Machine-learning estimates, not calculations

tetragonal Sn(100)/cubic ZnAl$_{2}$O$_{4}$(111); ML-r2SCAN+rVV10 (remark: this method failed a lab check: work of separation); work of separation 1.96 J/m²
WC-type MoP(0001)/orthorhombic ScAlN$_{2}$(010) [wurtzite (10-10)]; ML-r2SCAN+rVV10 (remark: this method failed a lab check: work of separation); work of separation 2.49 J/m²
Ni(111) on a Sr-terminated SrZrO$_{3}$(101) (orthorhombic perovskite structure) substrate; ML-r2SCAN+rVV10 (remark: this method failed a lab check: a work of adhesion's change between two substrates); work of separation 1.41 J/m²
hexagonal Ta$_{4}$AlC$_{3}$(0001)/cubic HfRu(110); ML-r2SCAN+rVV10; work of separation 4.61 J/m²
P63/mmc Mg(10-11) on Pca21 PtGeSe(010); ML-r2SCAN+rVV10 (remark: this method failed a lab check: work of separation); work of separation 1.7 J/m²
TaN(10$\bar{1}$0) (P$\bar{6}$2m)/hexagonal ScB$_{2}$(11$\bar{2}$0); ML-r2SCAN+rVV10; work of separation 5.47 J/m²
fluorite-type DyH$_{2}$(110)/hexagonal ZnO(10$\bar{1}$0); ML-r2SCAN+rVV10 (remark: this method failed a lab check: work of separation); work of separation 2.02 J/m²
tetragonal Bi$_{2}$O$_{2}$Te(101)/cubic ZnSe(111)A; ML-r2SCAN+rVV10; work of separation 0.61 J/m²
hexagonal Zn(0001)/L12 NbRh$_{3}$(111); ML-r2SCAN+rVV10; work of separation 3.23 J/m²
D022 NbGa$_{3}$(101)/TiO$_{2}$(101) (P4$_{2}$/mnm); ML-r2SCAN+rVV10 (remark: this method failed a lab check: work of separation); work of separation 1.52 J/m²
I4/mmm Sr3Ti2O7(001) on Fdd2 PdF4(010); ML-r2SCAN+rVV10; work of separation 1.61 J/m²
P42/nmc Nb4O5(100) on Pnnm Ti2Se(100); ML-r2SCAN+rVV10; work of separation 3.95 J/m²
body-centered tetragonal In(110)/ε-GaSe(0001); ML-r2SCAN+rVV10 (remark: this method failed a lab check: work of separation); work of separation 0.32 J/m²
cubic KCl(100)/hexagonal Li$_{3}$P(10$\bar{1}$0); ML-r2SCAN+rVV10; work of separation 0.29 J/m²
η′-Cu$_{6}$Sn$_{5}$(100)/pyrochlore Bi$_{2}$Ru$_{2}$O$_{7}$(110); ML-r2SCAN+rVV10; work of separation 1.73 J/m²
rhombohedral Y$_{2}$C(0001)/cubic Co$_{2}$MnSi(110); ML-r2SCAN+rVV10; work of separation 3.15 J/m²